Na$_{4}$NiO$_{3}$ [Cc, no. 9] / ML-r2SCAN+U and HSE06 / high-frequency dielectric constant: 2.8
MnSc$_{3}$Zr$_{4}$N$_{8}$ [Cmmm, no. 65] / ML-DFT (r2SCAN) / ΔE$_{f}$: -1.9 eV atom⁻¹
GaSb (110)/AgYTe$_{2}$ (001) stack / ML-r2SCAN+rVV10 (remark: this method failed a lab check) / work of separation: 0.4 J/m²
Y$_{2}$GeO [I$\bar{4}$2d, no. 122], yttrium–germanium anti-site defect pair, charge: 0 / ML-r2SCAN+U / E$_{f}$ (close antisite pair): 6.5 eV